Machine-learning estimates, not calculations

Mg3Sb2 (0001) (P-3m1) with a BaO (100) (Fm-3m) overlayer was studied in estimated r2SCAN+rVV10, where its work of interfacial separation equals 1.16 J m-2.